# Output of a DFT surrogate for materials that may not exist (not simulated directly)

| Crystal | Symmetry | Case | Theory | Remark | Result |
|---|---|---|---|---|---|
| In2Ga3As3S3 | I4/m | neutral Ga vacancy, Ga-rich | ML-DFT (r2SCAN) | - | defect formation energy 3.57 eV |
| tetragonal Nd4ZnS3 | I4/mmm | (001)-oriented surface | ML-DFT (r2SCAN) | - | surface energy 0.74 J/m2 |
| Zn2Sn2AsP3 | C2 | Li on Zn's site | ML-DD-RSH-CAM | further charges may be stable | transition level above valence band (0/-1) 0.00 eV |
| orthorhombic ReGe | Pmmm | - | ML-DFT (r2SCAN) | - | plasma frequency 5.32 eV |
| P63/mmc PtSb(10-10) on Fm-3m CaF2(110) | - | - | ML-r2SCAN+rVV10 | this method failed a lab check | work of separation 0.29 J/m² |
| hexagonal GaF3 | P6_322 | - | ML-DFT (r2SCAN) | - | energy of formation -2.88 eV/atom |
| orthorhombic ZrZn2Si3 | Cmcm | (100)-oriented surface | ML-DFT (r2SCAN) | - | adsorption energy of CH3 by r2SCAN 0.31 eV |
| Ir | Fm-3m | dilute Bi solute | ML-DFT (r2SCAN) | - | heat of solution from its element 2.98 eV |